A fitted model's guesses for materials that may not exist

monoclinic Ba$_{2}$CuGe$_{2}$O$_{7}$ (C2, monoclinic) was studied in ML-r2SCAN and HSE06, where its hydrostatic d coefficient magnitude equals 2.24 pC/N. Within ML-r²SCAN, tetragonal InTe$_{2}$Zr$_{2}$ (P4/nmm, tetragonal) is found to have a magnetic moment of 0.000 Bohr magnetons per atom. Within ML-r²SCAN, tetragonal Cd$_{4}$In$_{15}$Zn (P4/mmm, tetragonal) is found to have a V/N of 24.5 Å3/atom. orthorhombic Ni$_{3}$Se$_{5}$Ta (Pnma, orthorhombic) was studied in ML-r2SCAN+rVV10, where its magnetisation μ$_{0M}$ equals 0.006 T.